Cs3FeTeMo6Br28 in P-1 by ML-r2SCAN+U+rVV10 -> estimated band gap 0.58 eV
amorphous S50W26Mg24 oxide by ML-r2SCAN (remark: a learned potential made the glass) -> static dielectric constant 6.70